Surrogate-model predictions

Formula; Space group; System; Method; Result
m-hafnium oxide; -; Ba-Na pair (Ba_Hf–Na_i); ML-estimated HSE06 hybrid DFT; binding energy of the complex for neutral defects (isolated defects minus complex) 4.42 eV
ZB indium phosphide; -; Ga-Lu pair (GaP–LuIn); ML-estimated HSE06 hybrid DFT; binding energy of the complex for EF at midgap (isolated defects minus complex) 0.17 eV
wurtzite aluminum nitride; P6_3mc, hexagonal; Mo-Sc pair (MoAl–ScAl); ML-HSE06 hybrid DFT; binding energy of the complex for Mo_Al^{2+} + Sc_Al^{0} -> (Mo_Al-Sc_Al)^{2+} (isolated defects minus complex) 0.04 eV
diamond cubic silicon; Fd-3m, cubic; pair made of an interstitial N atom and an interstitial vanadium atom; ML-estimated HSE06 hybrid DFT; binding energy of the complex for neutral defects (isolated defects minus complex) 2.41 eV
theta-alumina; C2/m, monoclinic; aluminum divacancy (VAl–VAl); surrogate HSE06 hybrid DFT; binding energy of the complex for Vac_Al^{-} + Vac_Al^{0} -> (Vac_Al-Vac_Al)^{-} (isolated defects minus complex) 0.89 eV
3C-silicon carbide; -; As-Ge pair (AsC–GeSi); ML-estimated HSE06 hybrid DFT; binding energy of the complex for As_C^{+} + Ge_Si^{0} -> (As_C-Ge_Si)^{+} (isolated defects minus complex) -0.1 eV
wurtzite GaN; P63mc; Be on Ga's site next to interstitial Ga; ML-estimated HSE06 hybrid DFT; binding energy of the complex for Be_Ga^{-} + Ga_i^{+} -> (Be_Ga-Ga_i)^{0} (isolated defects minus complex) 2.3 eV
HfZrO4; Pc; Ga on Hf's site next to interstitial H, an ordered alloy; estimated HSE06 hybrid DFT; binding energy of the complex for Fermi level at the host's own trapped hole's level (isolated defects minus complex) 0.11 eV
monoclinic gallium oxide; -; Cl-Nb pair (ClO–NbGa); ML-predicted HSE06 hybrid DFT; binding energy of the complex for Cl_O^{+} + Nb_Ga^{0} -> (Cl_O-Nb_Ga)^{+} (isolated defects minus complex) -0.03 eV
zinc-blende gallium antimonide; -; vacancy-Na pair (Vac_Ga–Na_i); ML-estimated HSE06 hybrid DFT; binding energy of the complex for Vac_Ga^{-} + Na_i^{+} -> (Vac_Ga-Na_i)^{0} (isolated defects minus complex) 0.51 eV
α-quartz SiO2; P3221; Ge on Si's site next to Li on Si's site; ML-HSE06 hybrid DFT; binding energy of the complex for Ge_Si^{0} + Li_Si^{+} -> (Ge_Si-Li_Si)^{+} (isolated defects minus complex) 0.47 eV
2H-WS2; P63/mmc; Si on S's site next to interstitial H; ML-HSE06 hybrid DFT; binding energy of the complex for Si_S^{-} + H_i^{0} -> (Si_S-H_i)^{-} (isolated defects minus complex) 2.41 eV
molybdenite (molybdenum disulfide); P6_3/mmc, hexagonal; Cl-Sb pair (ClS–SbMo); ML-estimated HSE06 hybrid DFT; binding energy of the complex for neutral defects (isolated defects minus complex) 1.58 eV
A-lanthanum oxide; -; Ga-vacancy pair (GaLa–VLa); ML-HSE06 hybrid DFT; binding energy of the complex for neutral defects (isolated defects minus complex) 0.51 eV
bixbyite indium oxide; Ia-3, cubic; Zn-Ni pair (Zn_In–Ni_i); ML-predicted HSE06 hybrid DFT; binding energy of the complex for neutral defects (isolated defects minus complex) 2.67 eV
wurtzite zinc oxide; P6_3mc, hexagonal; Si-Mn pair (Si_O–Mn_i); estimated HSE06 hybrid DFT; binding energy of the complex for Si_O^{0} + Mn_i^{2+} -> (Si_O-Mn_i)^{2+} (isolated defects minus complex) 1.11 eV